Predictions of a model fitted to DFT for real and hypothetical materials

| Formula | Method | Remark | Result |
|---|---|---|---|
| BiGaO3/PbSnO3 heterostructure grown on SrHfO3(001) | an ML model of a dielectric-dependent hybrid + spin-orbit coupling | this method failed a lab check | valence-band offset (BiGaO3 minus PbSnO3) 0.28 eV |
| Sr0.5Pb0.5Zr0.25Ti0.75O3/YScO3 heterostructure grown on BaSnO3(001) | an ML model of a dielectric-dependent hybrid + spin-orbit coupling | this method failed a lab check | valence-band offset (Sr0.5Pb0.5Zr0.25Ti0.75O3 minus YScO3) 0.69 eV |
| CaxPb1−xSnO3 (x = 0.5)/AgTaO3 heterostructure grown on Ba0.5Pb0.5TiO3(001) | an ML model of a dielectric-dependent hybrid + spin-orbit coupling | this method failed a lab check | valence-band offset (Ca0.5Pb0.5SnO3 minus AgTaO3) 0.21 eV |
| β-Al0.25In0.25Ga1.5O3/β-(AlxGa1−x)2O3 (x = 0.625) heterostructure grown on β-Ga2O3(010) | an ML model of a dielectric-dependent hybrid + spin-orbit coupling | this method failed a lab check | valence-band offset (β-Al0.25In0.25Ga1.5O3 minus β-Al1.25Ga0.75O3) 0.07 eV |
| SrxPb1−xTiO3 (x = 0.5)/LaxBi1−xScO3 (x = 0.5) heterostructure grown on Sr0.5Pb0.5Zr0.25Sn0.75O3(001) | an ML model of a dielectric-dependent hybrid + spin-orbit coupling | this method failed a lab check | valence-band offset (Sr0.5Pb0.5TiO3 minus La0.5Bi0.5ScO3) 0.21 eV |
| BiAl0.5Lu0.5O3/Ba0.5Sr0.5Hf0.25Ti0.75O3 on SrTiO3(001) | an ML model of a dielectric-dependent hybrid + spin-orbit coupling | this method failed a lab check | valence-band offset (BiAl0.5Lu0.5O3 minus Ba0.5Sr0.5Hf0.25Ti0.75O3) 0.70 eV |
| PbSn0.5Ti0.5O3/BiScO3 on SrTiO3(001) | an ML model of a dielectric-dependent hybrid + spin-orbit coupling | this method failed a lab check | valence-band offset (PbSn0.5Ti0.5O3 minus BiScO3) -0.08 eV |
| BaxSr1−xZrO3 (x = 0.5)/YxBi1−xScO3 (x = 0.5) heterostructure grown on YScO3(001) | an ML model of a dielectric-dependent hybrid + spin-orbit coupling | this method failed a lab check | valence-band offset (Ba0.5Sr0.5ZrO3 minus Y0.5Bi0.5ScO3) -1.45 eV |
| PbZrxGe1−xO3 (x = 0.25)/NaNbS3 heterostructure grown on GdScO3(001) | an ML model of a dielectric-dependent hybrid + spin-orbit coupling | this method failed a lab check | valence-band offset (PbZr0.25Ge0.75O3 minus NaNbS3) 0.64 eV |
| BaxCa1−xTiO3 (x = 0.5)/KNbO3 heterostructure grown on KTaO3(001) | an ML model of a dielectric-dependent hybrid + spin-orbit coupling | this method failed a lab check | valence-band offset (Ba0.5Ca0.5TiO3 minus KNbO3) 0.10 eV |
| β-(AlxGa1−x)2O3 (x = 0.75)/β-(AlxGa1−x)2O3 (x = 0.375) heterostructure grown on β-In0.5Ga1.5O3(010) | an ML model of a dielectric-dependent hybrid + spin-orbit coupling | this method failed a lab check | valence-band offset (β-Al1.5Ga0.5O3 minus β-Al0.75Ga1.25O3) -0.16 eV |
| KxAg1−xNbO3 (x = 0.5)/Sr0.5Pb0.5Hf0.25Ti0.75O3 heterostructure grown on BaSn0.25Ti0.75O3(001) | an ML model of a dielectric-dependent hybrid + spin-orbit coupling | this method failed a lab check | valence-band offset (K0.5Ag0.5NbO3 minus Sr0.5Pb0.5Hf0.25Ti0.75O3) -0.52 eV |
| La0.5Y0.5Al0.5Ga0.5O3/KTaO3 heterostructure grown on KTaO3(001) | an ML model of a dielectric-dependent hybrid + spin-orbit coupling | this method failed a lab check | valence-band offset (La0.5Y0.5Al0.5Ga0.5O3 minus KTaO3) -0.02 eV |
| β-Al0.25In0.5Ga1.25O3/β-AlInxGa1−xO3 (x = 0.25) heterostructure grown on β-AlIn0.25Ga0.75O3(−201) | an ML model of a dielectric-dependent hybrid + spin-orbit coupling | this method failed a lab check | valence-band offset (β-Al0.25In0.5Ga1.25O3 minus β-AlIn0.25Ga0.75O3) 0.45 eV |
| KTaO3/La0.5Y0.5ScO3 on SmScO3(001) | an ML model of a dielectric-dependent hybrid + spin-orbit coupling | this method failed a lab check | valence-band offset (KTaO3 minus La0.5Y0.5ScO3) -0.03 eV |
| LaAlxIn1−xO3 (x = 0.5)/KTaO3 heterostructure grown on PrGaO3(001) | an ML model of a dielectric-dependent hybrid + spin-orbit coupling | this method failed a lab check | valence-band offset (LaAl0.5In0.5O3 minus KTaO3) 0.11 eV |
| NaSbO3/SrSnO3 heterostructure grown on LaAl0.5Ga0.5O3(001) | an ML model of a dielectric-dependent hybrid + spin-orbit coupling | this method failed a lab check | valence-band offset (NaSbO3 minus SrSnO3) -0.29 eV |
| β-(AlxIn1−x)2O3 (x = 0.75)/β-(AlxIn1−x)2O3 (x = 0.375) heterostructure grown on β-Ga2O3(010) | an ML model of a dielectric-dependent hybrid + spin-orbit coupling | this method failed a lab check | valence-band offset (β-Al1.5In0.5O3 minus β-Al0.75In1.25O3) -0.39 eV |
| LaxY1−xLuO3 (x = 0.5)/SrSnO3 heterostructure grown on LaAl0.5In0.5O3(001) | an ML model of a dielectric-dependent hybrid + spin-orbit coupling | this method failed a lab check | valence-band offset (La0.5Y0.5LuO3 minus SrSnO3) 1.27 eV |
| β-(InxGa1−x)2O3 (x = 0.25)/β-(InxGa1−x)2O3 (x = 0.125) heterostructure grown on β-Al0.75In0.5Ga0.75O3(−201) | an ML model of a dielectric-dependent hybrid + spin-orbit coupling | this method failed a lab check | valence-band offset (β-In0.5Ga1.5O3 minus β-In0.25Ga1.75O3) 0.15 eV |
| SrxCa1−xSnO3 (x = 0.5)/SrSnO3 heterostructure grown on KTaO3(001) | an ML model of a dielectric-dependent hybrid + spin-orbit coupling | this method failed a lab check | valence-band offset (Sr0.5Ca0.5SnO3 minus SrSnO3) -0.03 eV |
| KNbO3/PbHfxTi1−xO3 (x = 0.75) heterostructure grown on NaNbO3(001) | an ML model of a dielectric-dependent hybrid + spin-orbit coupling | this method failed a lab check | valence-band offset (KNbO3 minus PbHf0.75Ti0.25O3) -1.09 eV |
| β-Al0.75In0.5Ga0.75O3/β-(AlxGa1−x)2O3 (x = 0.75) heterostructure grown on β-Al0.25Ga1.75O3(010) | an ML model of a dielectric-dependent hybrid + spin-orbit coupling | this method failed a lab check | valence-band offset (β-Al0.75In0.5Ga0.75O3 minus β-Al1.5Ga0.5O3) 0.21 eV |
| NaSbO3/CaSnO3 on Ba0.5Pb0.5TiO3(001) | an ML model of a dielectric-dependent hybrid + spin-orbit coupling | this method failed a lab check | valence-band offset (NaSbO3 minus CaSnO3) 0.07 eV |
| β-AlxIn1−xGaO3 (x = 0.75)/β-AlxIn1−xGaO3 (x = 0.5) heterostructure grown on β-Ga2O3(001) | an ML model of a dielectric-dependent hybrid + spin-orbit coupling | this method failed a lab check | valence-band offset (β-Al0.75In0.25GaO3 minus β-Al0.5In0.5GaO3) -0.26 eV |
| Ba0.5Pb0.5Sn0.75Ti0.25O3/SrSnO3 heterostructure grown on LaInO3(001) | an ML model of a dielectric-dependent hybrid + spin-orbit coupling | this method failed a lab check | valence-band offset (Ba0.5Pb0.5Sn0.75Ti0.25O3 minus SrSnO3) 0.72 eV |
| β-Al1.25In0.5Ga0.25O3/β-(InxGa1−x)2O3 (x = 0.125) heterostructure grown on β-Al0.5In0.25Ga1.25O3(001) | an ML model of a dielectric-dependent hybrid + spin-orbit coupling | this method failed a lab check | valence-band offset (β-Al1.25In0.5Ga0.25O3 minus β-In0.25Ga1.75O3) -0.15 eV |
| BaTiO3/KNbxSb1−xO3 (x = 0.5) heterostructure grown on LaInO3(001) | an ML model of a dielectric-dependent hybrid + spin-orbit coupling | this method failed a lab check | valence-band offset (BaTiO3 minus KNb0.5Sb0.5O3) 0.47 eV |
| β-(InxGa1−x)2O3 (x = 0.25)/β-(AlxGa1−x)2O3 (x = 0.75) heterostructure grown on β-Ga2O3(001) | an ML model of a dielectric-dependent hybrid + spin-orbit coupling | this method failed a lab check | valence-band offset (β-In0.5Ga1.5O3 minus β-Al1.5Ga0.5O3) 0.42 eV |
| Ca0.5Pb0.5HfO3/BaZr0.75Ge0.25O3 on KNbO3(001) | an ML model of a dielectric-dependent hybrid + spin-orbit coupling | this method failed a lab check | valence-band offset (Ca0.5Pb0.5HfO3 minus BaZr0.75Ge0.25O3) 1.42 eV |
| β-Al0.25In0.5Ga1.25O3/β-(AlxGa1−x)2O3 (x = 0.125) heterostructure grown on β-In0.25Ga1.75O3(010) | an ML model of a dielectric-dependent hybrid + spin-orbit coupling | this method failed a lab check | valence-band offset (β-Al0.25In0.5Ga1.25O3 minus β-Al0.25Ga1.75O3) 0.06 eV |
| SrZr0.5Ti0.5O3/SrHfO3 on CaZr0.75Ti0.25O3(001) | an ML model of a dielectric-dependent hybrid + spin-orbit coupling | this method failed a lab check | valence-band offset (SrZr0.5Ti0.5O3 minus SrHfO3) 0.27 eV |